Q: What does ML-r2SCAN+rVV10 with HSE06 band edges give for LaNbO$_{4}$ (110) covered by ZrSiSe (001) (remark: this method failed a lab check)?
A: The n-type Schottky barrier is 3.98 eV.

Q: What does ML-r2SCAN+rVV10 with HSE06 band edges give for Te (10$\bar{1}$0) covered by AuSn$_{4}$ (010) (remark: this method failed a lab check)?
A: The n-type Schottky barrier is 0.26 eV.

Task: estimate the ML-r2SCAN+rVV10 with HSE06 band edges result for PbS (100) covered by NiS (02$\bar{2}$1) (remark: this method failed a lab check).
Answer: n-type Schottky barrier 0.26 eV

Q: What does ML-r2SCAN+rVV10 with HSE06 band edges give for Mg$_{2}$GeO$_{4}$ (110) covered by MnAs (10$\bar{1}$0) (remark: this method failed a lab check)?
A: The n-type Schottky barrier is 1.57 eV.